Estimates, from a fitted model

# ML-estimated volume per atom [Å³]; ML-estimated Young's modulus [gigapascals]
Ba1 F7 Fe1 Sr1, 14.5 64
Sr6Mo2HN6, 17.9 97
Co1 F1 O5 Pb1 Se1, 13.7 73
Ca2 O6 Os1 Yb1, 12.5 167
Cl9 La3 Pt1 Se2 Te4, 29 32.9
CaFe3As3O13, 12.6 121
K2 Mn1 O7 P2, 14.8 55
Cs2 F6 Mo1 Na1, 17.5 48.3
Br4 K1 Tb1, 34 18.4
H4 N1 O7 Ta2 Yb1, 10.4 135
Sr2NiN2Cu2S2, 16.1 107
FeCo0.2Ru1.8, 12.9 348
Ge5 Pd3 Sb2, 18.9 104
H2 O17 Os2 Sr2 V4, 13.1 74
As1 Hg3 I1 O4, 18.8 43.8
Ag1 Cr1 F4, 13.0 61